Approximate values: calculated results with some random noise added.

Within approximate DFT (r2SCAN), the metastable trap level Et − Ev (+/0) for the (Nb(Hf) + N(i)) complex in monoclinic HfO2 (remark: Nb_Hf–N_i can rearrange into a lower defect) comes to about 1.42 eV.
With approximate hybrid DFT (HSE06), the complex binding energy for neutral defects (energy cost of separating the pair) for Ga on Mg's site next to interstitial H in MgO (Fm-3m) is 2.68 eV.
The approximate HSE06 + SOC value of the E_seg relative to the bulk for the S dopant occupying Si site 1 in layer 1 of an amorphous Ti0.50(Si,Ge)0.50 contact to Si0.5Ge0.5 (2 Ge and 2 Si nearest neighbors, sample 11) is about -1.56 eV.
The approximate hybrid DFT (HSE06) result for the complex binding energy for (As(Te)-V(Te))^+ from As(Te)^- + V(Te)^2+ (energy cost of separating the pair) of the (As(Te) + V(Te)) complex in sphalerite-type CdTe is 0.4 eV.
Based on approximate DFT (r2SCAN), the monovacancy formation energy for diffusion of the Ag(Ni)-V(Ni) complex in fcc Ni (No. 225) is estimated at about 1.62 eV.
